Estimates, from a fitted model

# ML-estimated formation enthalpy [eV per atom]; ML-estimated room-temperature thermal conductivity [W/(m K)]; ML-estimated volume per atom [Å³]
MgCrF5 | -3.3 3.48 12.11
Pb5S2Br6 (C2/m) | -0.8 0.416 29.9
GdCo0.96Mg0.04O2.968 | -2.6 4.94 10.56
Mg3Sr2Br10 | -2.1 0.89 30.3
K2GeTe3 (No. 9) | -0.73 0.76 37.2
RbBrO4 | -0.50 1.49 18.05
Zr3V3Co4 | -0.26 11.5 14.99
DyTl3 | -0.33 33.5 25.5
Ir15Si4 | -0.33 14.4 13.88
SiRuO4 | -2.1 12.7 10.44
NbHg1.57Cu0.43 (No. 194) | 0.00 16.1 18.23
GeSn6O8 (No. 186) | -1.5 1.98 18.42
Ta2PbO6 | -2.7 2.30 13.36
LiClO3 | -0.78 1.71 12.67
Cs2DyAgCl6 | -2.2 0.459 30.6
B2Co | -0.19 40.4 7.46
Ta5Ge3 | -0.40 9.7 16.50
Cu3Pt6Ge | -0.19 32.3 14.15
Cu7AsTe6 | -0.10 0.95 22.3
HfO | -2.8 12.6 12.10
SeCl2 | -0.34 1.40 28.8
HfAu | -0.59 36.9 19.07
CdGe | 0.07 20.8 21.7
CsBS2 | -1.0 1.42 29.4
MnI | -0.51 1.72 29.2
SrBr2O6 | -0.8 1.63 16.37
Co2Si-type Ni2Ge | -0.31 21.6 11.65
Al2Ca2H16Sr3 | -0.47 2.80 11.43
WCo | -0.01 40.7 13.09
RhGe2 | -0.41 15.2 15.90
CoSe0.534S0.356 | -0.40 3.32 15.19
SrPbCl6 | -1.6 0.63 28.2